Within ML-r2SCAN+rVV10, a two-layer TaOsS4 slab (remark: this method failed a lab check) is found to have a work of separation of 0.362 J/m².
Within ML-DFT-HSE06, HfMg2Ti2Cu2Ag4S11 in P1 is found to have an electronic permittivity of 6.46.
Within ML-DFT-r2SCAN, Ba8In2Ni in C2/m is found to have a plasma frequency of 1.38 eV.
Within ML-DFT-r2SCAN, GeMg2F8 in I422 is found to have a mean electron mass of 0.66 m_e.
Within an ML model of a dielectric-dependent hybrid with spin–orbit coupling, the Ba0.5Pb0.5SnO3–PbSnO3 heterointerface, strained to SrTiO3 (001) (remark: this method failed a lab check) is found to have an electron barrier from the first layer into the second of 0.31 eV.
Within ML-DFT-r2SCAN, Ca2Sm3Co29Si16 in I4mm is found to have a shear modulus of 96 GPa.
Within ML-DFT-r2SCAN, K3CuHgSbO6 in C2 is found to have a shear modulus of 30.8 GPa.
Within ML-DFT-r2SCAN, the (011) surface of MgSeO4·H2O in C2/c (from the bulk band edges) is found to have an ionization energy of 8.52 eV.
Within ML-r2SCAN and HSE06, CaLuThB3N6 in P-1 is found to have a static permittivity of 17.6.
Within ML-DFT-r2SCAN, amorphous Hf–Al–Ge (64 at.% Hf, 11 at.% Al and 25 at.% Ge) (remark: a learned potential made the glass) is found to have a static dielectric constant of 17.7.
Within ML-DFT-r2SCAN, paired Eu-on-B and B-on-Eu antisites in Eu2Os2B2C in C2/m (charge: 0) is found to have an energy to exchange two nearby atoms of 5.24 eV.
C3H3MnNaO6 in P213 was studied in ML-DFT-HSE06, where its electronic permittivity equals 2.21.